CaZrSi (space group Pmc21), (110) surface
functional: ML-DFT (r2SCAN)
γ_surf: 1.03 J/m2

(110) Cu2 Hg1 S3 Se1 Si1 surface (space group Pmn2_1)
functional: ML-r2SCAN+rVV10
γ_surf: 0.42 J/m2

(11-21) Al1 Sc1 surface (space group P-3m1)
functional: ML-DFT (r2SCAN)
γ_surf: 1.42 J/m2

(110) Ba8 Cu2 Ni1 surface (space group Fm-3m)
functional: ML-r2SCAN+rVV10
γ_surf: 0.40 J/m2

(100) Br9 Rb2 Ta3 surface (space group C2/m)
functional: ML-DFT (r2SCAN)
γ_surf: 0.07 J/m2

(201) Al1 Ba1 Li1 Mg2 N4 Sr1 surface (space group P2/m)
functional: ML-DFT (r2SCAN)
γ_surf: 0.81 J/m2

(013) Mn1 O16 Sn7 surface (space group Immm)
functional: ML-DFT (r2SCAN)
γ_surf: 1.43 J/m2

(11-20) Cs3 F6 Sb1 surface (space group R3)
functional: ML-r2SCAN+rVV10
γ_surf: 0.22 J/m2

(051) Te8 Tl2 Zn5 surface (space group C2)
functional: ML-r2SCAN+rVV10
γ_surf: 0.42 J/m2

(10-14) Ce2 Fe2 I1 surface (space group P6_3/mmc)
functional: ML-r2SCAN+rVV10
γ_surf: 0.99 J/m2

(001) C7 Hf4 Sc4 surface (space group P2/m)
functional: ML-DFT-PBEsol
γ_surf: 1.35 J/m2

BiSeCl (bismuth selenochloride) (space group P-3m1), (10-10) surface
functional: ML-r2SCAN+rVV10
γ_surf: 0.38 J/m2

(10-11) Ge1 Hf1 Pd1 surface (space group P-62m)
functional: ML-DFT (r2SCAN)
γ_surf: 1.84 J/m2

(111) O1 Sc3 Sn1 surface (space group Pm-3m)
functional: ML-DFT-PBEsol
γ_surf: 1.09 J/m2

(010) Al4 Na1 O27 Re4 W3 surface (space group Pc)
functional: ML-DFT (r2SCAN)
γ_surf: 1.12 J/m2

(11-1) C2 Ti1 Y2 surface (space group P-3m1)
functional: ML-DFT (r2SCAN)
γ_surf: 1.27 J/m2

KHoSe2 (space group P63/mmc), (11-20) surface
functional: ML-r2SCAN+rVV10
γ_surf: 0.71 J/m2

(101) K1 O8 Re2 Tl1 surface (space group P1)
functional: ML-DFT (r2SCAN)
γ_surf: 0.17 J/m2

BeNa(O2)2 (space group C2), (100) surface
functional: ML-DFT (r2SCAN)
γ_surf: 0.36 J/m2

BeCdSi2As4 (space group I-4), (110) surface
functional: ML-DFT (r2SCAN)
γ_surf: 0.72 J/m2

(100) Cu1 Pd1 Zn1 surface (space group I4mm)
functional: ML-DFT (r2SCAN)
γ_surf: 1.55 J/m2

(001) Ge1 Sc2 Se1 surface (space group I4_1/amd)
functional: ML-DFT (r2SCAN)
γ_surf: 0.73 J/m2

PtSi2O6 (space group Pbcn), (010) surface
functional: ML-DFT (r2SCAN)
γ_surf: 1.57 J/m2

(221) Li2 Mn1 Sb1 surface (space group F-43m)
functional: ML-r2SCAN+rVV10
γ_surf: 0.74 J/m2

(112) Ni2 Sb2 Sr1 surface (space group P4/nmm)
functional: ML-DFT (r2SCAN)
γ_surf: 0.75 J/m2

Fr2Se2O7 (space group P1), (01-1) surface
functional: ML-DFT (r2SCAN)
γ_surf: 0.13 J/m2

SrS3 (strontium trisulfide) (space group P-42_1m), (111) surface
functional: ML-DFT (r2SCAN)
γ_surf: 0.40 J/m2

(100) Al1 Ga1 Nd1 O6 Tb1 surface (space group P-1)
functional: ML-DFT (r2SCAN)
γ_surf: 1.54 J/m2

NdAmBe2O5 (space group P63), (20-21) surface
functional: ML-DFT (r2SCAN)
γ_surf: 1.32 J/m2

(211) Ru2 Ta1 Zr1 surface (space group Fm-3m)
functional: ML-DFT (r2SCAN)
γ_surf: 2.23 J/m2

(20-21) Al1 Be3 Fe2 surface (space group P6_3/mmc)
functional: ML-DFT (r2SCAN)
γ_surf: 2.42 J/m2

(133) Cu1 S2 Zr6 surface (space group Fmmm)
functional: ML-DFT (r2SCAN)
γ_surf: 1.57 J/m2